Output of a DFT surrogate (not simulated directly).

According to ML-r²SCAN+rVV10, the orthorhombic MgB7(001)/scheelite-type ZrGeO4(001) interface (remark: this method failed a lab check) has a work of separation of 2.03 J/m².

According to ML-r²SCAN+rVV10, the tetragonal Bi2O2Se(101)/fcc Cu(111) interface, fit 2 (remark: this method failed a lab check) has a work of separation of 1.07 J/m².

According to ML-r²SCAN+rVV10, Ga(010)/1L-SnO has a unrelaxed work of separation of 0.96 J/m².

At the ML-r²SCAN+rVV10 level, ZnTc3Sb2O7F19 (Imm2) (remark: without LO-TO splitting) shows a highest zone-center phonon of 1101 cm⁻¹.

According to ML-HSE06 + SOC, a GaSb/In0.3125Al0.1875Ga0.5As heterostructure grown on InP(001) (remark: this method failed a lab check) has an electron barrier from the first layer into the second of -0.61 eV.

At the ML-r2SCAN level, Cs2SrTi2O6 (I4/mmm, no. 139) shows a hole mass of 2.15 m_e.

At the ML-r²SCAN+rVV10 with HSE06 band edges level, the trigonal CaCd2P2(0001)/half-Heusler ThNiSn(110) heterojunction, fit 3 shows a valence offset (film less substrate) of -0.46 eV.

According to ML-r2SCAN, Mg2GaNbO6 (R3, no. 146) has a formation energy of -2.75 eV per atom.

According to ML-r²SCAN+rVV10 with HSE06 band edges, the rhombohedral SnSb2Te4(0001)/hexagonal MnTe(0001) heterojunction has a valence offset (film less substrate) of 0.63 eV.

According to ML-r2SCAN, AsHg2AlS4 (I-4, no. 82) has a static dielectric constant of 18.8.

At the ML-r²SCAN+rVV10 with HSE06 band edges level, R-3m RbLaO2(10-14) on Fd-3m Ge(110), fit 2 shows a valence offset (film less substrate) of -2.11 eV.

According to ML-r2SCAN, amorphous SiO2 with a crystalline Ir3Ta metal gate (remark: a learned potential made the glass; this method failed a lab check) has an effective work function of 4.70 eV.

At the ML-r²SCAN+rVV10 level, a-ZrLaAlOxNy (Zr:La:Al = 35:33:32, O:N = 51:49) (remark: a learned potential made the glass) shows a Young's modulus of 112 GPa.

According to ML-r²SCAN+rVV10, KInThCl6 (P21212) has an electron effective mass of 19.0 electron masses.

At the ML-r2SCAN level, Mn3PdP2 (Pmc21, no. 26) (remark: without LO-TO splitting) shows a highest zone-center phonon of 372 cm⁻¹.

At the ML-r²SCAN with HSE06's shift level, a-ZrHfOxNy (Zr:Hf = 54:46, O:N = 51:49) (remark: a learned potential made the glass; this method failed a lab check) shows a predicted Tauc gap of 3.07 eV.

At the ML-PBEsol level, Be3Mg3P4 (Pmm2, no. 25) shows a predicted band gap of 0.69 eV.

According to ML-r2SCAN, Sc3PS3 (I4132, no. 214) has a predicted band gap of 0.46 eV.

At the ML-RPBE level, the (010) facet of V6CoIr5 (C2/m, no. 12) shows an adsorption energy of OH by RPBE of -1.28 eV.

At the ML-r2SCAN level, Zn7SnGe2 (I4/mmm) shows a plasma frequency of 6.32 eV.

At the ML-r²SCAN+rVV10 with HSE06 band edges level, an anti-ThCr2Si2-type Gd2BiO2(001)/tetragonal Ba3In2O6(001) Schottky contact (remark: this method failed a lab check; 4f levels left out) shows an electron barrier of -0.51 eV.

According to ML-r2SCAN, Ag6Au2Ga (C2/m, no. 12) has a plasma frequency of 6.89 eV.

At the ML-r²SCAN+rVV10 level, the fcc Cu(110)/zinc-blende HgTe(110) interface (remark: this method failed a lab check) shows a work of separation of 1.61 J/m².

At the ML-r2SCAN level, Hf5Al3Ga2Sn3 (P4mm) shows a bulk modulus of 113 GPa.